Provenance: each value below was estimated by a machine-learned model emulating the named method, and none was calculated or measured. Some random noise has been added.

For a system consisting of boron at an interstitial site sitting between the TiAl film and the Si(100) surface (remark: an idealized interface), the surrogate r2SCAN interfacial segregation energy is -3.87 eV.
What does surrogate r2SCAN give for the segregation energy (minimum dopant energy over interface sites minus its energy within the semiconductor) of the TaNi3/Si(100) heterointerface hosting the zinc interstitial (remark: an idealized interface)? about -2.5 eV.
We report the surrogate r2SCAN dopant segregation energy for substitutional selenium on the Si site at an interface site in the amorphous Al2Ti2O7/Si(100) stack (remark: an idealized interface; a learned potential made the glass) as about -1.6 eV.
Based on surrogate r2SCAN, the interfacial segregation energy for the Sn_Ge substitutional defect at the Ca/Ge(100) interface (remark: an idealized interface) is estimated at -0.4 eV.
If you need the segregation energy per dopant atom for the Ti_i defect at the interface of Si(100) with an overlayer of La (fcc) (remark: an idealized interface), surrogate r2SCAN gives about -1.5 eV.
What does surrogate r2SCAN give for the interfacial dopant segregation energy of ruthenium at an interstitial site at the interface that Si(100) forms with TiGa3 (remark: an idealized interface)? about -2.29 eV.
Applied to sulfur at an interstitial site at the boundary between Si(100) and a film of Ta2Si (CuAl2 type) (remark: an idealized interface), surrogate r2SCAN gives the best-site segregation energy (interface minus semiconductor interior) as -3.0 eV.
[surrogate r2SCAN] The segregation energy per atom (most stable interface position minus a position inside the semiconductor) for a single indium atom replacing Si at the Si(111) face beneath a layer of HfRh (remark: an idealized interface) is about -1.32 eV.
Surrogate r2SCAN predicts the minimum segregation energy (interface minus semiconductor interior, at the most favourable site) for substitutional tin on the Si site at the interface that Si(110) forms with PtGe2 (CaCl2 type) (remark: an idealized interface) to be about -0.7 eV.
